Rough figures, taken from calculations and perturbed at random

We ran approximate HSE06 on C on O's site next to interstitial Cu in alpha-quartz SiO2 (P3221) and found that its (0/+) defect level below the bottom of the conduction band is 5.01 eV.